Formula; Theory; Remark; Result
P63/mmc BN(0001) covered by R32 Ni3S2(10-11), fit 2; ML-r2SCAN+rVV10 with HSE06 band edges; this method failed a lab check; n-type barrier height 3.24 eV
interface between TiCu2Al and 6H-SiC(000-1); ML-r²SCAN; -; interfacial energy γ 1.91 J/m²
YScO3/PbZr0.25Ti0.75O3 on PbSnO3(001); an ML model of a dielectric-dependent hybrid + spin-orbit coupling; this method failed a lab check; ΔE_c (PbZr0.25Ti0.75O3 relative to YScO3) -2.97 eV
interface between Be5Au and InAs(100); ML-r²SCAN; -; interfacial energy γ 0.85 J/m²